Output of a DFT surrogate for possibly hypothetical materials (not calculations).

At the ML-r2SCAN+rVV10 level, the δ-NbN(100)/rhombohedral Fe₂O₃(101̄1) interface (remark: this method failed a lab check) shows a work of interfacial separation of 2.26 J m⁻².
According to ML-r2SCAN+rVV10, the rhombohedral RbLaO₂(0001)/orthorhombic P₂O₅(100) interface (remark: this method failed a lab check) has a work of interfacial separation of 0.21 J m⁻².
According to ML-r2SCAN+rVV10, the cubic Li₂Te(110)/orthorhombic CsS(011) interface (remark: this method failed a lab check) has a work of interfacial separation of 0.31 J m⁻².
According to ML-r2SCAN+rVV10, the hexagonal SrAs(101̄0)/Rb₃P(101̄1) [P6₃/mmc] interface (remark: this method failed a lab check) has a work of interfacial separation of 0.83 J m⁻².
At the ML-r2SCAN+rVV10 level, the cubic CeO₂(111)/scheelite CaWO₄(112) interface (remark: this method failed a lab check) shows a work of interfacial separation of 1.34 J m⁻².
According to ML-r2SCAN+rVV10, the cubic CuI(110)/rhombohedral RbLaO₂(101̄4) interface (remark: this method failed a lab check) has a work of interfacial separation of 0.43 J m⁻².
At the ML-r2SCAN+rVV10 level, the tetragonal YSi₂(001)/cubic NaCl(110) interface (remark: this method failed a lab check) shows a work of interfacial separation of 0.34 J m⁻².
At the ML-r2SCAN+rVV10 level, the tetragonal MoSi₂(110)/tetragonal Y₂BiO₂(001) interface (remark: this method failed a lab check) shows a work of interfacial separation of 2.63 J m⁻².
At the ML-r2SCAN+rVV10 level, the δ-NbN(100)/TiSi2-type RuAl₂(111) interface (remark: this method failed a lab check) shows a work of interfacial separation of 2.11 J m⁻².
At the ML-r2SCAN+rVV10 level, the tetragonal InGaAs₂(100) [zincblende (110)]/hexagonal ZnO(0001)B interface, fit 2 (remark: this method failed a lab check) shows a work of interfacial separation of 1.28 J m⁻².
At the ML-r2SCAN+rVV10 level, I41/amd Sn(100) on Pnma Ni3B(001) (remark: this method failed a lab check) shows a work of interfacial separation of 3.01 J m⁻².
According to ML-r2SCAN+rVV10, the cubic CoAl(110)/orthorhombic Al₂TiO₅(010) interface (remark: this method failed a lab check) has a work of interfacial separation of 1.10 J m⁻².
According to ML-r2SCAN+rVV10, the cubic LaPt₂(110)/bcc Ta(100) interface (remark: this method failed a lab check) has a work of interfacial separation of 3.92 J m⁻².
At the ML-r2SCAN+rVV10 level, I4/mmm MoSi2(001) on Pm-3m KZnF3(100) (remark: this method failed a lab check) shows a work of interfacial separation of 1.21 J m⁻².
At the ML-r2SCAN+rVV10 level, the B2 TiTc(100)/rhombohedral SrNiF₆(112̄0) interface (remark: this method failed a lab check) shows a work of interfacial separation of 4.54 J m⁻².
According to ML-r2SCAN+rVV10, Fd-3m ScNi2(100) on P21/m HfTe3(001) (remark: this method failed a lab check) has a work of interfacial separation of 2.04 J m⁻².
According to ML-r2SCAN+rVV10, the orthorhombic Na₃AgO₂(110)/tetragonal ZnGa₂S₄(100) interface (remark: this method failed a lab check) has a work of interfacial separation of 0.69 J m⁻².
At the ML-r2SCAN+rVV10 level, Fm-3m RbF(100) on Pm-3m VIr3(100) (remark: this method failed a lab check) shows a work of interfacial separation of 1.01 J m⁻².
According to ML-r2SCAN+rVV10, the hexagonal Dy(101̄0)/tetragonal Bi₂O₂Se(101) interface (remark: this method failed a lab check) has a work of interfacial separation of 3.29 J m⁻².
According to ML-r2SCAN+rVV10, R-3m KPrO2(0001) on P-4m2 InGaAs2(100) [zincblende (110)], fit 2 (remark: this method failed a lab check) has a work of interfacial separation of 0.25 J m⁻².
According to ML-r2SCAN+rVV10, the orthorhombic BiF₃(010)/monoclinic Ba₃As₁₄(001) interface (remark: this method failed a lab check) has a work of interfacial separation of 0.47 J m⁻².
According to ML-r2SCAN+rVV10, the cubic Ir(110)/cubic SrF₂(110) interface (remark: this method failed a lab check) has a work of interfacial separation of 0.98 J m⁻².
At the ML-r2SCAN+rVV10 level, the cubic AgBr(110)/olivine-type Ca₂GeO₄(010) interface (remark: this method failed a lab check) shows a work of interfacial separation of 0.99 J m⁻².
According to ML-r2SCAN+rVV10, the α-BiTaO₄(110)/trigonal SrMg₂Sb₂(0001) interface (remark: this method failed a lab check) has a work of interfacial separation of 1.11 J m⁻².